Machine-learning estimates for known or invented materials

SnSe$_{2}$ (stannic selenide) [Fdd2], (100) surface plane
functional: an ML model of the study of adsorption in HSE06+D4 (starting from r2SCAN's structures)
HSE06-D4 E$_{ad}$ of Cl: 0.0 eV

Si$_{6}$Te$_{3}$As$_{4}$S$_{3}$ [P3]
functional: ML-r2SCAN+rVV10
bulk modulus: 25 GPa

NaBa$_{5}$I$_{4}$ [I4/m]
functional: ML-r2SCAN meta-GGA
intrinsic resistivity at 300 K: 79 μΩ·cm

La$_{7}$ThBi$_{7}$Te$_{23}$ [R3m]
functional: ML-PBEsol, on the structure from r2SCAN+rVV10
high-frequency dielectric constant ε$_{∞}$: 15

Tm6NpO12 [R-3]
functional: ML-PBEsol+U
static relative permittivity: 16

GaVO4 [C2/m]
functional: ML-HSE06, on the structure from r2SCAN+U
high-frequency dielectric constant (HSE06): 4.7

Ba$_{3}$Cl$_{2}$F$_{4}$(001) surface [P4/nmm]
functional: ML-r2SCAN+rVV10
γ$_{surf}$: 0.3 J/m2

HgYO$_{2}$(010) surface [P2/m]
functional: ML-r2SCAN meta-GGA
γ$_{surf}$: 0.6 J/m2

MgNi$_{8}$(411) surface [I4/mmm]
functional: ML-DFT (PBEsol)
γ$_{surf}$: 2.3 J/m2

Au$_{3}$Si$_{4}$P$_{4}$H [R3m], Sb atom occupying an Au lattice site, growth conditions giving the lowest defect formation energy
functional: ML-r2SCAN with HSE06 band edges
remark: further charges may be stable
formation energy with the Fermi level at midgap: 1.5 eV

Sc$_{15}$HfO$_{24}$ [R$\bar{3}$]
functional: ML-r2SCAN meta-GGA
intrinsic resistivity at 300 K: 52 μΩ·cm

SrCu$_{10}$O$_{6}$ [C2]
functional: ML-r2SCAN+U
shear modulus G: 9 GPa

Li$_{2}$AuTaTe$_{4}$ [P2$_{1}$]
functional: ML-r2SCAN meta-GGA
shear modulus G: 6 GPa

ZnGa$_{2}$O$_{4}$(100) [Fd$\bar{3}$m]/GaN(110) [F$\bar{4}$3m] interface
functional: ML-r2SCAN+rVV10 with HSE06 band edges
VBM of the film relative to the substrate: -1.8 eV

ScSbO$_{3}$ [R3m]
functional: ML-r2SCAN meta-GGA
high-frequency dielectric constant ε$_{∞}$: 4.3

Ca4TiTa3O12 [Cmmm]
functional: ML-r2SCAN meta-GGA
bulk modulus: 183 GPa

Ga$_{0.875}$In$_{0.125}$P/Al$_{0.3125}$In$_{0.6875}$P interface, pseudomorphic on InP(001)
functional: ML-HSE06 with spin–orbit coupling
remark: this method failed a lab check
VBM of the first layer relative to the second layer: 0.4 eV

La$_{2}$O$_{2}$Te (lanthanum oxytelluride) [I4/mmm]
functional: ML-r2SCAN meta-GGA
remark: without LO-TO splitting
highest Γ-point phonon frequency: 429 1/cm

amorphous Hf44Ta38Si18 oxynitride with 8% N
functional: ML-r2SCAN+rVV10
remark: a learned potential made the glass
Young's modulus E: 114 GPa

Cu$_{3}$Al(100) [Pmmn]/Ta$_{4}$AlC$_{3}$(0001) [P6$_{3}$/mmc] interface
functional: ML-r2SCAN+rVV10
remark: this method failed a lab check
interface separation energy: 4.2 J/m2

InP$_{0.3125}$As$_{0.6875}$/AlSb interface, pseudomorphic on ZnTe(001)
functional: ML-HSE06 with spin–orbit coupling
remark: this method failed a lab check
CBM of the second layer relative to the first layer: 1.2 eV

Re (rhenium) [P6$_{3}$/mmc], dilute Al dopant
functional: ML-r2SCAN meta-GGA
impurity solution energy relative to its pure element: -0.2 eV

amorphous Zr-Hf-Al-O (cation ratio Zr:Hf:Al = 41:34:25)
functional: ML-r2SCAN with HSE06's shift
remark: a learned potential made the glass; this method failed a lab check
predicted optical gap E$_{opt}$ from Tauc extrapolation: 5.3 eV

Ta$_{2}$AlC(0001) [P6$_{3}$/mmc]/Cd$_{2}$GeAs$_{4}$(100) [Pnma] contact
functional: ML-r2SCAN+rVV10 with HSE06 band edges
remark: this method failed a lab check
electron barrier height: 0.5 eV